# Values estimated by a neural network for materials that may not exist (not simulated directly)

ML-DFT (r2SCAN) run on tetragonal Ba₂Hf₁₅Ti₂O₃₆ (barium hafnium titanium oxide) [#81] finished: ΔH_f = -3.70 eV atom⁻¹
ML-DFT (r2SCAN) run on tetragonal RbMn₆Si₂ (rubidium manganese silicide) [#123] finished: ΔH_f = -0.08 eV atom⁻¹
ML-DFT (r2SCAN) run on tetragonal Ag₉Al₂Mg₄Ni₈Zn₄ [#123] finished: ΔH_f = -0.16 eV atom⁻¹
ML-DFT (r2SCAN) run on monoclinic Os₄Zn₁₃ intermetallic [#12] finished: ΔH_f = 0.01 eV atom⁻¹